Estimates for ideal, clean interfaces

According to estimated r²SCAN+rVV10, trigonal Sb2Te(0001) on top of A15 Nb3Au(100) has a work of separation per unit area of 2.28 J/m^2. At the estimated r²SCAN+rVV10 level, cubic YZn(111) on top of orthorhombic Ca3VN3(001) (remark: this method failed a lab check: work of separation) shows a work of separation per unit area of 1.81 J/m^2. At the estimated r²SCAN+rVV10 level, Im-3m Cr(100) on Pm-3n Nb3Sn(100) shows a work of separation per unit area of 3.24 J/m^2. According to estimated r²SCAN+rVV10, Pm-3m ScAl3(111) on P63/mmc BaNiO3(10-10) (remark: this method failed a lab check: work of separation) has a work of separation per unit area of 3.57 J/m^2. According to estimated r²SCAN+rVV10, hexagonal Co(10-10) on top of λ-NdBO3(100) (remark: this method failed a lab check: work of separation) has a work of separation per unit area of 1.42 J/m^2. According to estimated r²SCAN+rVV10, Fm-3m GeTe(100) on Fm-3m SrS(100) has a work of separation per unit area of 0.64 J/m^2. According to estimated r²SCAN+rVV10, Fm-3m Al(111) on Im-3m Cr(100) has a work of separation per unit area of 3.42 J/m^2. According to estimated r²SCAN+rVV10, Pnma Co2Si(001) on P6/mmm VB2(10-11) has a work of separation per unit area of 3.67 J/m^2.